Rough figures, taken from calculations and perturbed at random.

Note that the approximate HSE06 E(1-/0) - E_VBM for the vacancy–tin complex (V_Si–Sn_Si) in alpha-quartz silicon(IV) oxide (remark: Sn_Si–v_Si(0) may not be converged; Sn_Si–v_Si(-1) can rearrange into a lower defect; Sn_Si–v_Si can rearrange into a lower defect) is about 3.2 eV.
Result for the vacancy–beryllium complex (V_N–Be_Ga) in wurtzite gallium mononitride, approximate HSE06 level, Eb (neutral defects, > 0 is attractive): about 4.4 eV.
The approximate r2SCAN partitioning energy (bulk In0.25Ga0.75N minus bulk GaN) for Cl as an interstitial at the interface of In0.25Ga0.75N on GaN(0001) (2.85×10¹⁴ per cm²) is -0.8 eV.
The value we adopt for the approximate r2SCAN energy of the lowest-lying structure found with net charge -1 and pair distance 3.85 Å, referenced to the closest pair of the yttrium–calcium complex (Y_Al–Ca_Al) in corundum (aluminum(III) oxide) is 0.05 eV.
Within the approximate r2SCAN approximation, the single-vacancy formation energy for migration of the Au_Ti–V_Ti pair in hcp titanium (P63/mmc) takes the value 2.0 eV.
The short answer is that the approximate r²SCAN+rVV10 with HSE06 band edges conduction band discontinuity ΔEc (positive if higher in Si) for a film of cubic Si(111) on orthorhombic Ba2ZnAs2(110) is about -0.21 eV.
For a system consisting of tetragonal BaTiO3(100) on an orthorhombic PbZrO3(001) substrate, the approximate r²SCAN+rVV10 work of separation (WoS) is about 2.80 J/m2.
For the yttrium–carbon complex (Y_Al–C_O) in alpha-aluminum(III) oxide (R-3c) (remark: C_O–Y_Al(+4) may not be converged; the host may rearrange around C_O–Y_Al(+4)), the approximate HSE06 metastable E_CBM - E(4+/5+) is about 7.9 eV.
For a system consisting of Ca migration by the interstitial mechanism in HfZrO4 (Pc, ordered ferroelectric, charge +2) (remark: r2SCAN's barrier changed by +0.34 eV from the smaller supercell to the larger, so it may not be converged in the cell's size), the approximate r2SCAN three-dimensional diffusion barrier (upper limit) is 2.37 eV.
At the approximate HSE06 level, the metastable E_CBM - E(2-/1-) for the vacancy–magnesium complex (V_Sc–Mg_Sc) in cubic scandium sesquioxide is about 2.44 eV.
The approximate r²SCAN (Ansatz, unrelaxed, k points: 4, spin orbit: False) value of the segregation energy E_seg from the bulk for In_Si at the a-Ti0.50Si0.50/Si contact (sample 11, plane 1, site 1, neighbours: 3 Ti, 3 Si) is about -1.1 eV.
Approximate r²SCAN+rVV10 with HSE06 band edges | In2Se3-tet on Mo0.25W0.75Te2 (remark: this method failed a lab check: barrier for holes) | valence band discontinuity ΔEv (positive if higher in Mo0.25W0.75Te2) | 0.95 eV
For the vacancy–tungsten complex (V_Zr–W_Hf) in ordered Hf0.5Zr0.5O2 (Pc, ordered alloy structure) (remark: some electrons of W_Hf–v_Zr(-8) may be the host's own; W_Hf–v_Zr(-8) may not be converged; the host may rearrange around W_Hf–v_Zr(-8); some electrons of W_Hf(-4) may be the host's own; v_Zr can rearrange into a lower defect; a level of W_Hf–v_Zr may be missing), the Eb ((W_Hf-V_Zr) (q = -8) from W_Hf (q = -4) + V_Zr (q = -4), > 0 is attractive) expected from approximate r2SCAN is -1.2 eV.
